Estimated by a model fitted to DFT

polar orthorhombic HfO2 [Pca21], Nb on Hf's site next to Sr on Hf's site | ML-estimated HSE06 | complex binding energy for total charge +1 0.36 eV
theta-Al2O3, niobium replacing an aluminum atom paired with a hydrogen interstitial | ML-estimated HSE06 | binding energy of the pair in charge state -1 0.72 eV
bulk hexagonal BN, one Si atom in place of a host B atom as a nearest neighbour of Mo substituting for B | estimated HSE06 | binding energy (positive if they attract) (Mo_B(+2) + Si_B(+1) → Mo_B–Si_B(+3)) -1.39 eV
4H-SiC [P63mc], gallium on the silicon site next to substitutional indium on the carbon sublattice | surrogate HSE06 (remark: shallow levels aren't counted) | thermodynamic -1/-2 level above the valence band 2.5 eV
tetragonal GeO2, Ba occupying one Ge site directly beside Ga on the O sublattice | surrogate HSE06 | neutral complex dissociation energy 4.11 eV
2H-MoS2 [P63/mmc], Ag_Mo substitution next to substitutional gallium on the molybdenum sublattice | surrogate HSE06 (remark: shallow levels aren't counted) | thermodynamic -2/-3 level above the valence band 0.94 eV